# Values estimated by a neural network for real and hypothetical materials

Calculations on Al2ZnTe3Se10 (space group Pnma) with ML-r2SCAN shifted to the HSE06 gap yield an estimated absorption edge offset above E_g of 0.15 eV.
Calculations on As3 In1 Pd4 Sr2 (space group P-4m2, no. 115) with ML-r2SCAN meta-GGA yield an atomisation energy per atom of 3.9 eV atom⁻¹.
Calculations on Cr2 Ga1 K1 O8 (space group P-1, no. 2) with ML-HSE06 hybrid DFT yield an estimated smallest direct gap of 3.9 eV.
Calculations on the Pt(111)/Sn-terminated 211 MAX-type Ti2SnC(0001) interface with ML-r2SCAN+rVV10 yield an interface distance d_int of 2.3 Å.
With ML-r2SCAN meta-GGA, we obtain for LiNdGa2 (space group Pnma) a Young's modulus of elasticity of 98 GPa.
With ML-r2SCAN+rVV10, we obtain for Bi4 Sc3 (space group C2/m, no. 12) an estimated E_gap with SO coupling of 0.0 eV.
Calculations on Ba1 Hf2 Li6 O8 (space group C2/c, no. 15) with ML-r2SCAN shifted to the HSE06 gap yield an α_dir(589 nm) of 0 per μm.
With ML-r2SCAN shifted to the HSE06 gap, we obtain for Ag3 As4 S12 Y3 (space group Pccn, no. 56) an ideal solar conversion efficiency of a 0.5 micron thick PV cell without phonon-assisted absorption of 14 %.
Calculations on Cr1 F8 Fe1 Na2 (space group Cmmm, no. 65) with ML-r2SCAN+U yield an n-type DOS effective mass of 24 m0.
Calculations on S1 Sr4 Te3 (space group Pmmm, no. 47) (300 K) with ML-r2SCAN+rVV10 yield a phonon frequency at which cumulative κ_lat reaches 90% of the total of 97 1/cm.
Calculations on C2 Hf1 Sn2 Ti3 (space group P3m1, no. 156) with ML-r2SCAN meta-GGA yield a cohesive energy with SOC of 6.0 eV atom⁻¹.
With ML-r2SCAN meta-GGA, we obtain for Ca4 Ni1 Zn1 (space group C2/c, no. 15) an imaginary part of the interband dielectric function at 1.25 eV of 22.
With ML-r2SCAN with spin–orbit coupling, we obtain for Cl1 H13 N12 O1 (space group Cc, no. 9) a r2SCAN+SOC band gap of 4.9 eV.
Calculations on Cu4 Ge7 Ir3 Pd1 Tb2 (space group P4/mmm, no. 123) with ML-r2SCAN meta-GGA (remark: 4f moments left out) yield a charge-current spin polarization P_j of 10 %.
With ML-r2SCAN meta-GGA, we obtain for Nb3 W1 Zr2 (space group R-3m, no. 166) a spin-orbit-corrected formation energy per atom of 0.0 eV atom⁻¹.
Calculations on Na2 Nb2 O21 P6 (space group P63/m, no. 176) with ML-r2SCAN meta-GGA yield a cohesive energy with SOC of 5.6 eV atom⁻¹.